Rough figures, taken from calculations and perturbed at random

approximate HSE06 hybrid DFT run on 4H-SiC, complex of a substitutional S impurity at the C site and a substitutional Mg impurity at the Si site finished: E_bind (positive if bound) for (Mg_Si-S_C)[0] formed from Mg_Si[-2] + S_C[+2] = 2.47 eV
approximate HSE06 hybrid DFT run on monoclinic HfZrO4 in Pc, complex of an O vacancy and a substitutional Si impurity at the Hf site, atomically ordered alloy finished: E(-2/-1) - E_VBM = 4.72 eV
approximate HSE06 hybrid DFT run on cubic BAs, complex of a B vacancy and a substitutional Be impurity at the B site finished: E(-2/-1) - E_VBM = 1.2 eV
approximate r2SCAN meta-GGA run on WS2 in P63/mmc, N migration by the vacancy mechanism, bulk 2H, on S's site, paired with a vacancy of S, charge +1 finished: 2D migration barrier in the (0 0 1) plane = 2.93 eV
approximate r2SCAN meta-GGA run on cubic Y3Al5O12 in Ia-3d, interstitial Ta (Ta_i) diffusion, garnet, charge state +2, unpaired electrons: 1 (remark: By the program's test, r2SCAN's top is a crossing of two electronic states, and not a smooth saddle) finished: 3D migration energy barrier Em = 1.59 eV
approximate HSE06 hybrid DFT run on HfSiO4 in I41/amd, Al on Si's site next to N on O's site (remark: Al_Si–N_O(+4) has rearranged away from the named sites; N_O(+5) may not be converged; the host may rearrange around N_O(+5)) finished: E_bind (positive if bound) for (Al_Si-N_O)[+4] formed from Al_Si[-1] + N_O[+5] = 4.74 eV
approximate HSE06 hybrid DFT run on anatase TiO2, complex of an O vacancy and a substitutional F impurity at the O site finished: E_bind (positive if bound) for neutral pair from neutral constituents = -0.55 eV
approximate HSE06 hybrid DFT run on HfO2 in Pca21, F on O's site next to Zr on Hf's site (remark: some electrons of F_O–Zr_Hf(-3) may be the host's own) finished: E(-3/0) - E_VBM = 5.56 eV